Within ML-r2SCAN+rVV10, B3S4Y10 (I4/mmm) is found to have an imaginary dielectric function ε2 (interband only) at 5 eV of 5.8. Within ML-r²SCAN, Ir6Sc5Ta (Immm) is found to have an imaginary dielectric function ε2 (interband only) at 5 eV of 16. Within ML-r2SCAN+rVV10, LiIr2Te4 (P-3m1) is found to have an imaginary dielectric function ε2 (interband only) at 5 eV of 7.8. Within ML-r²SCAN, Sc2Ru12Si7 (P-6) is found to have an imaginary dielectric function ε2 (interband only) at 5 eV of 9. AuInY (P-62m) was studied in ML-r²SCAN, where its imaginary dielectric function ε2 (interband only) at 5 eV equals 6.0. Within ML-r²SCAN, GaNbRh (P-6m2) is found to have an imaginary dielectric function ε2 (interband only) at 5 eV of 10. MgRh3Si2Y4 (P-62m) was studied in ML-r²SCAN, where its imaginary dielectric function ε2 (interband only) at 5 eV equals 7.0. Within ML-r²SCAN, Co3Fe3MgPt (P4/mmm) is found to have an imaginary dielectric function ε2 (interband only) at 5 eV of 5.8. LaYInZn (F-43m) was studied in ML-r²SCAN, where its imaginary dielectric function ε2 (interband only) at 5 eV equals 5.4. Within ML-r²SCAN, Fe3Hf (Imm2) is found to have an imaginary dielectric function ε2 (interband only) at 5 eV of 8.4. La3Pt3Zn (Cmcm) was studied in ML-r²SCAN, where its imaginary dielectric function ε2 (interband only) at 5 eV equals 8.0. Within ML-r²SCAN, AuGaSc2 (Amm2) is found to have an imaginary dielectric function ε2 (interband only) at 5 eV of 10.